tetragonal WMo₂Si in P4₂/mmc by ML-r²SCAN -> shear modulus 146 GPa
orthorhombic CrAuGeSe₃ in Cmcm by ML-r²SCAN -> bulk modulus 56 GPa